Machine-learning estimates, not calculations

Calculations on tetragonal BaSe$_3$(100) with a cubic AlSb(111)A overlayer with ML-estimated r²SCAN+rVV10 yield a work of separation of 1.32 J/m². With ML-estimated r²SCAN+rVV10, we obtain for orthorhombic IrSi(010) with a tetragonal Hf$_2$Ge(112) overlayer a work of separation of 3.74 J/m². Calculations on ε-GaSe(0001) with a CsCl-type PrHg(100) overlayer with ML-estimated r²SCAN+rVV10 (remark: this method failed a lab check: work of separation) yield a work of separation of 1.52 J/m². With ML-estimated r²SCAN+rVV10, we obtain for rhombohedral MgPSe$_3$(0001) with a hexagonal Re(0001) overlayer (remark: this method failed a lab check: work of separation) a work of separation of 1.94 J/m². With ML-estimated r²SCAN+rVV10, we obtain for cubic CeO$_2$(110) with a CsCl-type YbIn(110) overlayer (remark: this method failed a lab check: work of separation) a work of separation of 2.19 J/m². Calculations on tetragonal BiOCl(001) with a CsCl-type NdHg(111) overlayer with ML-estimated r²SCAN+rVV10 (remark: this method failed a lab check: work of separation) yield a work of separation of 1.1 J/m². Calculations on Ce(001)/FeSi-type CoSi(110) with ML-estimated r²SCAN+rVV10 (remark: this method has passed no lab check, and failed one on pairs that react) yield a work of separation of 3.25 J/m². Calculations on cubic ZrO$_2$(111) with an α-Al(111) overlayer with ML-estimated r²SCAN+rVV10 (remark: this method failed a lab check: work of separation) yield a work of separation of 1.03 J/m².